According to ML-r2SCAN, the (-121) surface of C12H11BrN2O (space group P-1, #2) (from the bulk band edges) has an ionization potential of 5.68 eV.

According to ML-HSE06, the (100) surface of lead yttrium oxide (PbY2O4) (space group P42/mbc, #135) (from the bulk band edges) has an ionization potential of 5.18 eV.

At the ML-r2SCAN level, the (100) surface of MoLaCa2O5N (space group Pna21, #33) (from the bulk band edges) shows an ionization potential of 5.77 eV.

At the ML-HSE06 level, the (10-11) surface of GaAlCo2O6 (space group R-3, #148) (from the bulk band edges) shows an ionization potential of 7.91 eV.

At the ML-HSE06 level, the (100) surface of C4H8N2O5 (space group Pnma, #62) (from the bulk band edges) shows an ionization potential of 7.35 eV.

At the ML-HSE06 level, the (10-10) surface of Cu2ZrInO4 (space group P-3m1) (from the bulk band edges) shows an ionization potential of 5.47 eV.

According to ML-r2SCAN+rVV10, the (100) surface of SrAs2O4 (space group C2, #5) (from the bulk band edges) has an ionization potential of 6.15 eV.

According to ML-HSE06, the (312) surface of K2B12H12 (space group Fm-3) (from the bulk band edges) has an ionization potential of 8.09 eV.

At the ML-HSE06 level, the (001) surface of Sb2O2(SO3) (space group Aem2) (from the bulk band edges) shows an ionization potential of 6.93 eV.

At the ML-HSE06 level, the (0001) surface of YF3 (space group P63/mmc) (from the bulk band edges) shows an ionization potential of 10.73 eV.

At the ML-r2SCAN level, the (10-11) surface of GeAg2S2 (space group P-3m1) (from the bulk band edges) shows an ionization potential of 4.92 eV.

At the ML-HSE06 level, the (0001) surface of strontium vanadium oxide (Sr5V4O15) (space group P-3c1, #165) (from the bulk band edges) shows an ionization potential of 6.05 eV.